Estimates, from a fitted model

For each compound: ML-estimated shear modulus [GPa]; ML-estimated enthalpy of formation [eV/atom]; ML-estimated volume per atom [Å³]
CaCoC2O6: 46.0, -2.01, 10.60
C2/c BaWH4O6: 17.1, -1.86, 11.78
Fm-3m Co2Ti0.3Sn1.7: 69, -0.18, 15.76
Mn0.1Mg1.9Si0.79Sn0.2Sb0.01: 42.1, -0.23, 21.1
Pt0.94Rh0.06: 64, 0.04, 15.01
CdAg2: 23.8, -0.06, 17.93
CuRh0.89Mn0.11O2: 45.0, -0.90, 11.64
Al0.8Co6.32O0.484Se0.396: 65, -0.27, 11.64
C2Pt17: 63, 0.08, 14.22
LaTaBr8: 7.3, -1.49, 32.8
NaPd7: 50, -0.08, 15.13
Rb4Cr6Si3Se14: 12.2, -0.89, 26.7
CrMoP: 125, -0.51, 12.90
ScF2: 40.6, -3.69, 12.57
Be3.75Zn0.25B: 130, -0.04, 8.30
CsB3H12N2: 6.6, -0.35, 10.96